Na3Cu2AtO6 (C2/m) by ML-r2SCAN meta-GGA → electron effective mass m* 2.1 m_e
Ni2CoTa2O8 (P-1) by ML-r²SCAN+U → electron effective mass m* 8 m_e
Sr4HfSiO8 (Cmmm) by ML-r2SCAN meta-GGA → electron effective mass m* 0.6 m_e
TiSi3C4 (R3m) by ML-r2SCAN meta-GGA → electron effective mass m* 0.5 m_e
MnInBrCl4 (C2/m) by ML-r²SCAN+U+rVV10 → electron effective mass m* 0.6 m_e
K4Na2SbP (P-6m2) by ML-r²SCAN+rVV10 → electron effective mass m* 0.17 m_e
Rb2SrMn2AuBr10 (Pm) by ML-r²SCAN+U+rVV10 → electron effective mass m* 2.3 m_e
In2(CN2)3 (P63/mcm) by ML-r2SCAN meta-GGA → electron effective mass m* 0.7 m_e
Fe3MoO6 (Ia-3) by ML-r²SCAN+U → electron effective mass m* 5 m_e
K14Mg2Tc3I12Cl18 (Pbcm) by ML-r²SCAN+rVV10 → electron effective mass m* 18 m_e
K6Ba9Zr2In2Se18 (P-1) by ML-r2SCAN meta-GGA → electron effective mass m* 3 m_e
NaSc(HPO4)2 (Cc) by ML-r2SCAN meta-GGA → electron effective mass m* 14 m_e
RbNa3S2 (C2/m) by ML-r²SCAN+rVV10 → electron effective mass m* 0.3 m_e
K2CrI4 (Cm) by ML-r²SCAN+U+rVV10 → electron effective mass m* 3 m_e
NaFePd2Ru2O8 (P3_2) by ML-r2SCAN meta-GGA → electron effective mass m* 4 m_e
C14H11Br2Cu2P5 (P-1) by ML-r²SCAN+rVV10 → electron effective mass m* 4 m_e
Si7H6N6O2 (P-1) by ML-r²SCAN+rVV10 → electron effective mass m* 1.2 m_e
C8H7F2N3S (P-1) by ML-r²SCAN+rVV10 → electron effective mass m* 5 m_e
La2CaSe4 (C2/c) by ML-r2SCAN meta-GGA → electron effective mass m* 0.8 m_e
BaCuH3 (Cmc21) by ML-r2SCAN meta-GGA → electron effective mass m* 0.7 m_e
ZnCdSiAu2S5 (Pm) by ML-r2SCAN meta-GGA → electron effective mass m* 0.3 m_e
Cs3AgMo2O8 (P-3m1) by ML-r2SCAN meta-GGA → electron effective mass m* 6 m_e
Mg3Fe3Sb2O12 (I-4m2) by ML-r²SCAN+U → electron effective mass m* 2.1 m_e
NaCaPaS4 (Imma) by ML-r²SCAN+rVV10 → electron effective mass m* 9 m_e